Surrogate-model predictions

Within estimated r²SCAN+rVV10, a β-Mo2N(101)/cubic FeSi(110) junction (remark: this method failed a lab check: work of separation) is found to have a W_sep of 4.97 J m⁻². Within estimated r²SCAN+rVV10, a tetragonal ZrSiSe(001)/tetragonal Fe2B(211) junction is found to have a W_sep of 1.22 J m⁻².